A fitted model's guesses for real and hypothetical materials (not calculations).

Q: What does ML-r²SCAN+rVV10 give for C16H13ClOS (Cc)?
A: The electron effective mass is 6.0 m_e.

Q: What does ML-r²SCAN give for Hg3Al2Se6 (C2)?
A: The electron effective mass is 0.142 m_e.

Task: estimate the ML-r²SCAN+U result for Sr2Ga2Ni3IrO10 (Cc).
Answer: electron effective mass 8.2 m_e

Task: estimate the ML-r²SCAN+rVV10 result for Ag2ZnGeSe4 (I-4).
Answer: electron effective mass 0.100 m_e

Task: estimate the ML-r²SCAN result for GaSbO4 (Pnc2).
Answer: electron effective mass 0.253 m_e

Task: estimate the ML-r²SCAN+rVV10 result for In2SnO4 (P42_12).
Answer: electron effective mass 0.81 m_e

Q: What does ML-r²SCAN give for Re2O7 (Cmc21)?
A: The electron effective mass is 3.1 m_e.

Task: estimate the ML-r²SCAN+rVV10 result for C17H12ClBS2 (P-1).
Answer: electron effective mass 4.9 m_e

Task: estimate the ML-r²SCAN+rVV10 result for C8H7Br2NO (P2_1/c).
Answer: electron effective mass 4.9 m_e

Q: What does ML-r²SCAN+rVV10 give for K2Ni3Se2S2 (Fddd)?
A: The electron effective mass is 1.08 m_e.

Task: estimate the ML-r²SCAN result for FrHfSN (Pca2_1).
Answer: electron effective mass 0.72 m_e

Task: estimate the ML-HSE06 with spin-orbit coupling where it matters, over all directions result for SrMnTiN3 (C2/m).
Answer: electron effective mass 1.32 m_e

Q: What does ML-r²SCAN give for K2MnSi3O8 (P1)?
A: The electron effective mass is 0.53 m_e.

Q: What does ML-r²SCAN+U+rVV10 give for MgMn6CdBr16 (R-3m)?
A: The electron effective mass is 0.63 m_e.

Task: estimate the ML-r²SCAN result for SrCaPb2Ge2O10 (P2_1).
Answer: electron effective mass 0.40 m_e

Task: estimate the ML-r²SCAN+U+rVV10 result for NaTi2I6 (C2).
Answer: electron effective mass 6.0 m_e